Machine-learning estimates, not calculations

We ran ML-estimated HSE06 on the C_B-Cd_B pair in c-BN (remark: shallow levels aren't counted) and found that its transition level above valence band (+1/0) is 0.58 eV.
When the W_Zr-F_i pair in monoclinic ZrO2 is calculated with ML-estimated HSE06 (remark: shallow levels aren't counted), the thermodynamic +1/0 level above the valence band is 3.15 eV.
When the Fe_Al substitutional defect and the Mg_Al substitutional defect side by side in alpha-Al2O3 is calculated with ML-predicted HSE06 (remark: shallow levels aren't counted), the E(+2/+1) − E_VBM is 0.16 eV.
When the C_O-Cl_O complex in hafnon, HfSiO4 is calculated with ML-HSE06 (remark: shallow levels aren't counted), the ε(+5/+4) above the valence band maximum is 1.8 eV.
We ran ML-estimated HSE06 on the Pt_Si-Fe_i pair in silicon (remark: shallow levels aren't counted) and found that its transition level for +1/0 relative to the VBM is 0.46 eV.
When an O interstitial beside a Mn interstitial in polar orthorhombic HfO2 is calculated with surrogate HSE06 (remark: shallow levels aren't counted), the -1/-2 level relative to the VBM is 4.09 eV.
We ran ML-predicted HSE06 on substitutional Mg on the Ga site and substitutional Hf on the In site on neighbouring sites in crystalline InGaZnO4, with Ga and Zn ordered in rows (remark: shallow levels aren't counted) and found that its ε(+1/0) − E_V is 0.14 eV.
When an extra, interstitial Mn atom beside As at a N site in wurtzite AlN (space group P63mc) is calculated with ML-HSE06 (remark: shallow levels aren't counted), the thermodynamic charge transition level (+2/+1) from the valence band is 2.15 eV.
When Hf on Ga's site next to Mo on Ga's site in beta-Ga2O3 is calculated with estimated HSE06 (remark: shallow levels aren't counted), the +2/+1 level relative to the VBM is 2.75 eV.
We ran ML-estimated HSE06 on one H atom in an interstitial position as a nearest neighbour of the Co interstitial in Hf0.5Zr0.5O2 in hafnia's polar orthorhombic form, with Hf and Zr in alternate (001) planes (remark: shallow levels aren't counted) and found that its -1/-2 thermodynamic level (from VBM) is 4.96 eV.
When interstitial Li paired with an extra, interstitial O atom in 4H-SiC is calculated with estimated HSE06 (remark: shallow levels aren't counted), the thermodynamic +1/-1 level above the valence band is 2.14 eV.
We ran ML-HSE06 on B on C's site next to a vacancy of C in diamond (remark: shallow levels aren't counted) and found that its transition level for -1/-2 relative to the VBM is 3.28 eV.
We ran surrogate HSE06 on the nearest-neighbour pair of a single O atom replacing Ge and Fe at an interstitial site in rutile GeO2 (space group P42/mnm) (remark: shallow levels aren't counted) and found that its position of the +3/+2 level above the VBM is 0.55 eV.
When Mn on the Y site paired with an O atom at an interstitial site in C-type Y2O3 is calculated with ML-predicted HSE06 (remark: shallow levels aren't counted), the E(+3/+2) − E_VBM is 0.15 eV.
When Be on Sn's site next to Sn on O's site in rutile SnO2 (space group P42/mnm) is calculated with ML-predicted HSE06 (remark: shallow levels aren't counted), the ε(+4/+2) above the valence band maximum is 1.45 eV.
When the Ni_i defect immediately neighbouring interstitial H in Si2N2O (space group Cmc21) is calculated with ML-estimated HSE06 (remark: shallow levels aren't counted), the thermodynamic charge transition level (+1/-1) from the valence band is 3.76 eV.